Estimates from a network trained on simulations for known or invented materials (not calculations).

ML-r2SCAN meta-GGA predicts that Lu3W on amorphous ZrO2 (remark: a learned potential made the glass; this method failed a lab check) has an effective work function of 3.56 eV. ML-r2SCAN meta-GGA gives a La₃Ir gate electrode on a-HfO₂ (remark: a learned potential made the glass; this method failed a lab check) an effective work function of 3.28 eV. ML-r2SCAN meta-GGA predicts that crystalline PbTa on amorphous ZrO2 with 4.5 O/nm² between them (remark: a learned potential made the glass; this method failed a lab check) has an effective work function of 4.02 eV. ML-r2SCAN meta-GGA predicts that crystalline Cu on amorphous ZrO2 (remark: a learned potential made the glass; this method failed a lab check) has an effective work function of 4.18 eV. ML-r2SCAN meta-GGA gives a TiW gate electrode on a-Al₂O₃, interfacial oxygen 4.5 nm⁻² (remark: a learned potential made the glass; this method failed a lab check) an effective work function of 4.01 eV. ML-r2SCAN meta-GGA gives a crystalline Si₃W gate electrode on a-ZrO₂, interfacial oxygen 4.5 nm⁻² (remark: a learned potential made the glass; this method failed a lab check) an effective work function of 3.91 eV. ML-r2SCAN meta-GGA gives a V₃Ni gate electrode on a-HfSiO₄ (remark: a learned potential made the glass; this method failed a lab check) an effective work function of 4.19 eV. ML-r2SCAN meta-GGA gives a Ta₃Pt gate electrode on a-ZrO₂ (remark: a learned potential made the glass; this method failed a lab check) an effective work function of 3.97 eV. ML-r2SCAN meta-GGA predicts that an AlRh gate electrode on a-SiO₂ (remark: a learned potential made the glass; this method failed a lab check) has an effective work function of 4.20 eV. ML-r2SCAN meta-GGA gives a PtTi gate electrode on a-HfO₂ (remark: a learned potential made the glass; this method failed a lab check) an effective work function of 3.77 eV. ML-r2SCAN meta-GGA predicts that GaPt on amorphous HfO2 (remark: a learned potential made the glass; this method failed a lab check) has an effective work function of 4.17 eV. ML-r2SCAN meta-GGA predicts that a Ta₃Sb gate electrode on a-Al₂O₃ (remark: a learned potential made the glass; this method failed a lab check) has an effective work function of 4.30 eV. ML-r2SCAN meta-GGA gives a largely disordered Hf₃Pd gate electrode on a-HfO₂ (remark: a learned potential made the glass; this method failed a lab check) an effective work function of 3.54 eV. ML-r2SCAN meta-GGA predicts that a Pt₃Cu gate electrode on a-ZrO₂ (remark: a learned potential made the glass; this method failed a lab check) has an effective work function of 4.95 eV. ML-r2SCAN meta-GGA predicts that a Ba₃W gate electrode on a-SiO₂ (remark: a learned potential made the glass; this method failed a lab check) has an effective work function of 2.81 eV. ML-r2SCAN meta-GGA gives a TiHf gate electrode on a-Al₂O₃, interfacial oxygen 2 nm⁻² (remark: a learned potential made the glass; this method failed a lab check) an effective work function of 3.66 eV.